Pnnm InS(100) on Pm-3m RbAu(110)
functional: ML-r2SCAN+rVV10
remark: this method failed a lab check
W$_{sep}$: 0.51 J/m²